Machine-learning estimates, not calculations

Within ML-predicted HSE06, the (B_{C} + Pd_{C}) complex in cubic diamond (C) is found to have a binding energy E_b for neutral pair from neutral constituents (energy released on pairing) of 3.01 eV. Cd on Si's site next to a vacancy of Si in Si2N2O (Cmc21) was studied in estimated HSE06 (remark: shallow levels aren't counted), where its (−/2−) defect level above the top of the valence band equals 3 eV. Ag interstitial migration in θ-Al2O3 (+2 charge state) was studied in ML-estimated r2SCAN, where its migration barrier equals 0.43 eV. W interstitial migration in 4H-CSi (+1 charge state) was studied in ML-estimated r2SCAN, where its migration barrier equals 2.3 eV. Within ML-HSE06, a complex of a native Ga interstitial and vanadium in an interstitial position in wurtzite GaN (remark: shallow levels aren't counted) is found to have a (5+/3+) defect level above the top of the valence band of 1.03 eV. N on O's site next to interstitial Ni in wurtzite ZnO (P63mc) was studied in estimated HSE06, where its binding energy E_b for E_F at the CBM (energy released on pairing) equals 0.72 eV. The (Ga_{In} + Cr_{i}) complex in cubic In2O3 was studied in surrogate HSE06, where its binding energy E_b for neutral pair from neutral constituents (energy released on pairing) equals 0.38 eV. Within ML-estimated HSE06, the (Li_{Ga} + Be_{i}) complex in monoclinic Ga2O3 is found to have a binding energy E_b for (Li_{Ga}-Be_{i})^{0} formed from Li_{Ga}^{2-} + Be_{i}^{2+} (energy released on pairing) of 2.89 eV. Within ML-predicted HSE06, the (S_{O} + Te_{O}) complex in low quartz (O2Si) is found to have a binding energy E_b for (S_{O}-Te_{O})^{+} formed from S_{O}^{0} + Te_{O}^{+} (energy released on pairing) of 0.94 eV. Be on Y's site next to Mg on Y's site in cubic Y2O3 (Ia-3) was studied in ML-predicted HSE06 (remark: shallow levels aren't counted), where its acceptor ionization energy (0/−) equals 1.57 eV. The (In_{Cd} + Ti_{Cd}) complex in cubic CdTe was studied in ML-HSE06, where its binding energy E_b for neutral pair from neutral constituents (energy released on pairing) equals 0.11 eV. The (C_{i} + F_{i}) complex in zinc blende GaP (F-43m, no. 216) was studied in ML-estimated HSE06 (remark: shallow levels aren't counted), where its acceptor ionization energy (0/−) equals 1.08 eV.